Neither calculated nor measured, every value below is a machine-learned model's estimate of what the named method would find. Some random noise has been added.

In the ML-predicted HSE06 description of a pair made of Ni replacing Si and the Cu interstitial in zinc blende GeSi (F-43m, ordered mixed crystal), the binding energy (neutral defects, positive means attraction) is 1.7 eV.
Evaluating the solute segregation energy (energy with the dopant at its preferred interface site less that with it in the semiconductor) for substitutional S on the Si site at the Si (100) face beneath a layer of Y₅Ge₃ (Mn5Si3 type) (remark: an idealized interface) with ML-predicted r2SCAN gives about -3.2 eV.
Method: ML-predicted HSE06; property: complex binding energy (positive = bound) for neutral pair from neutral constituents; structure: H on Si's site next to interstitial Mn in diamond cubic Si (Fd-3m); value: 2.42 eV.
The ML-predicted HSE06 prediction for the binding energy (positive if they attract) (between neutral defects) of the complex formed by Cr in an interstitial position and a F-for-O substitution in zircon-type ZrSiO4 is -0.4 eV.
